Estimates, from a fitted model

# ML-estimated energy gap [eV]; ML-estimated thermal conductivity κ [W/mK]; ML-estimated high-frequency dielectric constant; ML-estimated volume per atom [Å³]; ML-estimated formation enthalpy [eV/atom]
MgTi2Ta0.1P1.9O10 is 3.32 3.2 3.48 11.66 -2.96
MoSe1.98O0.02 (P-6m2, #187) is 1.50 27 13.6 20.2 -0.80
Ge0.94Si0.06O2 is 5.01 11 3.01 12.66 -2.02
EuCdSnS4 is 2.22 1.3 5.7 25.2 -1.17
Sn0.96Co0.01Os0.012Mo0.018O2 is 3.67 40 4.06 11.85 -1.96
Ga0.92In0.08As0.059Sb0.941 is 0.63 8 14.5 28.6 -0.21
KNbTe2O7 is 3.70 1.3 4.19 16.00 -1.87
CeGdS3 is 1.31 1.2 7.7 23.2 -2.37
Cd0.47Zn0.53GeN2 is 2.55 14 5.3 12.23 -0.26
RbPr0.01Sm0.99Te2 is 2.17 1.4 6.0 38.0 -1.60
KCdPS4 is 3.32 1.1 4.38 25.4 -0.85
Fm-3m KF0.6Cl0.4 is 8.79 3.7 2.05 23.7 -2.66
K2VAgO4 is 2.84 1.0 3.25 17.16 -1.95
CsGdSe2 is 3.07 1.4 5.3 32.8 -1.98
Mg2.7Mn0.3P3O10 is 6.37 4.3 2.53 11.08 -2.85
Lu6ZnCo3S5O25 is 3.75 2.3 3.11 12.61 -2.46
La0.88Bi1.12S3 is 0.99 0.68 10.5 25.0 -1.26
Y3SbO7 is 4.85 2.0 3.80 13.09 -3.32
P21/m Er0.06Ho1.94S3 is 2.55 1.9 6.5 22.6 -2.35
Yb2MnTe4 (Fd-3m, #227) is 1.05 1.3 9.1 32.4 -1.18
Ba3ZnSe7 is 1.90 0.70 5.8 29.6 -1.47
Na2TiBr6 is 1.94 0.71 3.66 30.1 -1.57
CaPbN2 is 1.31 8 8.4 14.79 -0.31
Ga2Se2O1.4S5.6 is 2.49 1.5 5.1 23.6 -0.57